{"compound": "AgI7", "space_group": "No. 2", "method": "ML-r2SCAN+rVV10", "hole mass [m₀]": 1.02}
{"compound": "copper containing dissolved phosphorus at 700 kelvin", "method": "ML-r2SCAN", "segregation free energy at grain boundaries (ΔF_seg) [eV]": -0.85}
{"compound": "Au2Pd2S5", "space_group": "P42/m", "system": "neutral S vacancy, S-rich", "method": "ML-r2SCAN+rVV10", "defect formation energy [eV]": 2.07}
{"compound": "Ti7H7BrO3", "space_group": "No. 9", "method": "ML-r2SCAN+rVV10", "predicted bandgap [eV]": 0.00}
{"compound": "Sr2Sn(100) covered by TiSi(001)", "method": "ML-r2SCAN+rVV10 with HSE06 band edges", "remark": "this method failed a lab check", "Schottky barrier to the conduction band [eV]": 0.24}
{"compound": "single-layer arsenene in contact with Ag(111)", "method": "ML-r2SCAN+rVV10", "unrelaxed work of adhesion [J m-2]": 0.83}
{"compound": "amorphous Ge20As47Te18Se15", "method": "ML-r2SCAN", "remark": "a learned potential made the glass", "static relative permittivity": 17.0}
{"compound": "GaAs1−xSbx (x = 0.5)/GaAs1−xSbx (x = 0.9375) heterostructure, strained to Zn0.125Cd0.875Se (001)", "method": "ML-HSE06 + SOC", "remark": "this method failed a lab check", "Ev(GaAs0.5Sb0.5) - Ev(GaAs0.0625Sb0.9375) [eV]": -0.18}
{"compound": "K5Pb2S5", "space_group": "No. 12", "method": "ML-r2SCAN+rVV10", "formation energy from the elements [eV/atom]": -1.04}
{"compound": "VAu2 on InGaP2(001)", "method": "ML-r2SCAN", "interfacial energy [J m-2]": 0.59}
{"compound": "CdZn3Te4", "space_group": "No. 215", "system": "Nd substitutional on Cd", "method": "ML-HSE06", "remark": "further charges may be stable; 4f levels left out", "transition level ε(0/+) measured from the VBM [eV]": 1.95}
{"compound": "AgAl3As2Se2", "space_group": "No. 115", "method": "ML-r2SCAN", "remark": "without LO-TO splitting", "highest optical phonon frequency at Γ [1/cm]": 400}